Surrogate-model predictions

Task: estimate the surrogate HSE result for a rhenium–aluminum defect pair (ReGa–AlGa) in ZB GaAs.
Answer: binding energy for Al_Ga× + Re_Ga• → (Al_Ga–Re_Ga)• (positive = bound) 0.03 eV

Q: What does ML-predicted HSE give for N on O's site next to interstitial K in beta-Ga2O3 in C2/m?
A: The binding energy for N_O• + Kᵢ• → (N_O–Kᵢ)•• (positive = bound) is -0.21 eV.

Q: What does estimated HSE give for a selenium–fluorine defect pair (SeN–FN) in h-BN?
A: The binding energy for EF at the VBM (positive = bound) is -1.53 eV.

Task: estimate the ML-HSE result for Ag on Al's site next to interstitial O in zinc-blende AlAs in F-43m.
Answer: binding energy for EF at the CBM (positive = bound) 0.05 eV

Q: What does ML-HSE give for a gallium–lutetium defect pair (Gaᵢ–Lu_Ga) in wurtzite GaN in P6₃mc?
A: The binding energy for Lu_Ga× + Gaᵢ••• → (Lu_Ga–Gaᵢ)••• (positive = bound) is 1.01 eV.

Q: What does ML-estimated HSE give for a tin–gallium defect pair (SnZn–GaZn) in wurtzite ZnO in P6₃mc?
A: The binding energy for Ga_Zn• + Sn_Zn• → (Ga_Zn–Sn_Zn)•• (positive = bound) is -0.49 eV.

Task: estimate the ML-HSE result for a nitrogen–iron defect pair (Nᵢ–Fe_Hf) in m-HfO₂.
Answer: binding energy for Fe_Hf× + Nᵢ•• → (Fe_Hf–Nᵢ)•• (positive = bound) 1.31 eV

Q: What does ML-estimated HSE give for Sn on La's site next to interstitial H in hexagonal La2O3 in P-3m1?
A: The binding energy for neutral pair from neutral constituents (positive = bound) is 3.42 eV.

Q: What does ML-predicted HSE give for a tantalum–nitrogen defect pair (TaSi–NO) in HfSiO₄ in I4₁/amd?
A: The binding energy for N_O•••• + Ta_Si• → (N_O–Ta_Si)••••• (positive = bound) is -0.89 eV.

Q: What does ML-predicted HSE give for a tellurium–magnesium defect pair (TeO–MgBe) in bromellite (BeO)?
A: The binding energy for EF at the CBM (positive = bound) is 0.53 eV.

Task: estimate the ML-HSE result for interstitial N next to interstitial vanadium (V, which isn't a vacancy) in diamond cubic Si in Fd-3m.
Answer: binding energy for Nᵢ× + vanadiumᵢ• → (Nᵢ–vanadiumᵢ)• (positive = bound) 2.13 eV

Q: What does ML-estimated HSE give for a nitrogen–rhenium defect pair (Nᵢ–Re_W) in 2H-WSe₂?
A: The binding energy for EF at midgap (positive = bound) is 0.63 eV.